# Predictions of a model fitted to DFT for materials that may not exist

ML-r2SCAN meta-GGA predicts that the aluminum–copper anti-site defect pair in Al<sub>8</sub>Cu<sub>4</sub>La [I4/mmm] (charge: 0) has an energy to exchange two nearby atoms of 0.4 eV.
ML-r2SCAN+rVV10 gives cubic NbN(100)/Pb<sub>2</sub>Si(100) (I4/mmm) (remark: this method failed a lab check) a work of separation of 1.2 J/m².
ML-DD-RSH-CAM gives the As<sub>Se</sub> defect in sodium selenide [Fm-3m] (remark: further charges may be stable) a transition level above valence band (+1/0) of 1.4 eV.
an ML model of a dielectric-dependent hybrid + SOC gives a LaAl<sub>0.75</sub>Y<sub>0.25</sub>O<sub>3</sub>/PbHf<sub>0.75</sub>Ti<sub>0.25</sub>O<sub>3</sub> heterostructure, pseudomorphic on BaTi<sub>0.5</sub>Ge<sub>0.5</sub>O<sub>3</sub>(001) (remark: this method failed a lab check) a hole barrier from the first layer into the second of -0.9 eV.